Machine-learning estimates for real and hypothetical materials

We ran ML-RPBE on Lu2Sb2Sn (201) (#127) and found that its RPBE adsorption energy of O is -1.36 eV.
When CaPdAu2 (0001) (#166) is calculated with ML-r2SCAN meta-GGA, the electron work function is 2.95 eV.